- Ca6YSc3Ni4Pt4 (space group Cm): ML-r²SCAN C_abs/V of a small sphere in water (700–1350 nm) 6.08 μm²/μm³